Machine-learning estimates for real and hypothetical materials.

Within ML-r2SCAN+rVV10, orthorhombic BaS4Sr3 in Cmmm, No. 65 is found to have an estimated band gap of 2.71 eV.

rhombohedral BaNi4Sb2 in R-3m, No. 166 was studied in ML-r²SCAN, where its estimated band gap equals 0.00 eV.